| Crystal | Space group | Method | Bulk modulus K [GPa] |
|---|---|---|---|
| monoclinic MgTa₂O₆ (magnesium ditantalate) | Pc | ML-r2SCAN+U | 156 |
| tetragonal Zr₄ScCu₃ | P4/mmm | ML-r2SCAN meta-GGA | 106 |